Machine-learning estimates for possibly hypothetical materials (not calculations).

[ML-r²SCAN+rVV10] BaCl₂ (001)/hexagonal CdS (101̄0) (remark: this method failed a lab check): work per unit area to separate the interface into two free surfaces = 0.44 J m⁻²
[ML-r²SCAN with HSE06 band edges] Ag₂MgSnS₄ (silver magnesium tin sulfide) in I4̄, #82, substitutional La impurity at the Ag site (remark: further charges may be stable): (+/0) level relative to the valence band maximum = 1.61 eV
[ML-r²SCAN+rVV10] amorphous Sn55Mo45 oxide (remark: a learned potential made the glass): energy of formation = -1.97 eV atom⁻¹
[ML-HSE06 hybrid DFT] AcHf₄N₆ (actinium hafnium nitride) in Cmcm, #63: estimated electronic band gap = 0.00 eV